A fitted model's guesses (not simulated directly):

When tetragonal Ba8Sb5Br (space group I-4) is calculated with ML-r2SCAN+rVV10 shifted to the HSE06 gap, the birefringence at 589 nm is 0.20.
When CaP3 (space group C2/m) is calculated with ML-r2SCAN shifted to the HSE06 gap, the birefringence at 589 nm is 0.5.
When NaTl2PrCl6 (space group R3) is calculated with ML-r2SCAN shifted to the HSE06 gap with spin–orbit coupling, the birefringence at 589 nm is 0.021.
We ran ML-r2SCAN+rVV10 shifted to the HSE06 gap on rhombohedral InMg2SbO6 (space group R3) and found that its birefringence at 589 nm is 0.019.